# Learned estimates of DFT results

Crystal & Theory & Remark & Result \\
\hline
interface of PbSn$_{0.75}$Hf$_{0.25}$O$_{3}$ with SrHfO$_{3}$ on a (001) BaHf$_{0.75}$Ti$_{0.25}$O$_{3}$ substrate & an ML model of a dielectric-dependent hybrid+SOC & this method failed a lab check & valence band offset (PbHf$_{0.25}$Sn$_{0.75}$O$_{3}$ relative to SrHfO$_{3}$) 0.9 eV \\
amorphous Sb6Se62Te32 & ML-r2SCAN+rVV10 & a learned potential made the glass & per-atom formation energy 0.1 eV per atom \\